The numbers that follow are not calculations or measurements: all are machine-learned estimates of what the specified method would give. Some random noise has been added.

For a system consisting of the Au(111)/Nb-terminated NbB2(0001) boundary decorated with an amount of Cl equivalent to 0.85 ML (remark: not checked against measurements), the ML-r²SCAN relaxed separation work (lower of the values for leaving the impurity on the film or on the substrate) is about 0.18 J/m2.
This section concerns Ag(001) on corundum-type In2O3(0001) with 3.2 atoms/nm² of Cl between them (remark: this method failed a lab check: a work of adhesion's change between two substrates), whose relaxed work of adhesion in ML-r²SCAN+rVV10 is 0.5 J/m2.
With ML-r²SCAN+rVV10, the relaxed adhesion energy (work per area to split the interface, minimized over which surface keeps the impurity) for the TiAl(101)/Ti2N(101) stack with O at 0.62 monolayer coverage between the layers (remark: this method has passed no lab check, and failed one on pairs that react) is 2.7 J/m2.
The interface segregation energy that ML-r²SCAN assigns to interstitial Ru sitting between the Pd2Ge film and the Si(111) surface (remark: an idealized interface) is -1.4 eV.
Note on B occupying one Si site at the interface that Si(100) forms with a-Zr0.7La0.3O1.85 (remark: an idealized interface; a learned potential made the glass): segregation energy (energy change on moving the dopant from inside the semiconductor to its most stable interface site) with ML-r²SCAN is -0.3 eV.
Within the ML-HSE approximation, the E$_{bind}$ for neutral pair from neutral constituents (> 0 is attractive) for As on Ge's site next to interstitial Nb in diamond-cubic Ge (Fd-3m) takes the value 0.8 eV.
The ML-HSE number for the binding energy (positive if they attract) (between neutral defects) of C on O's site next to interstitial Ti in monoclinic ZrO2 (P21/c) is 5.40 eV.
The interstitial-to-cluster binding energy obtained with ML-HSE for the defect in diamond cubic Si (Fd-3m) made by adding the O interstitial to a single B3V defect (remark: all defects neutral) is about 2.4 eV.
ML-HSE puts the association energy (energy cost of separating the pair) for neutral defects for a vacancy of O next to N on O's site in ceria (CeO2) (Fm-3m) at 2.1 eV.
Q: What is the ML-r²SCAN segregation energy (best interface site versus semiconductor bulk, negative values favour pile-up) for an extra Sc atom between lattice sites located at the Si(111)/PdSn boundary (remark: an idealized interface)? A: about -2.34 eV.
The value we adopt for the ML-r²SCAN dopant segregation energy (best interface site relative to the semiconductor interior, negative if the interface is preferred) of an interstitial W atom at the interface of a-La2O3 on Si(100) (remark: an idealized interface; a learned potential made the glass) is about 0.4 eV.
The ML-r²SCAN data give the interfacial work of separation for a layer of CoAl(110) on a substrate of ZrSi(111) with 1/3 ML of C sandwiched between them (remark: not checked against measurements) as 3.22 J/m2.
The predicted trap binding energy (last interstitial only, all species neutral, positive if trapped) for diamond-cubic Ge (Fd-3m) containing Cl at an interstitial site attached to a vacancy with three B on neighbouring lattice sites, using ML-HSE, is about 4.43 eV.
Our ML-HSE estimate of the binding energy (isolated defects minus complex) for neutral defects for a vacancy of Ti next to Ge on Ti's site in rutile TiO2 (P42/mnm) is 0.1 eV.
ML-HSE puts the binding energy for neutral defects (energy released on pairing) for a Mg–Li defect pair (Mg_Ge–Li_Ge) in zinc-blende SiGe (ordered alloy) at about 2.4 eV.
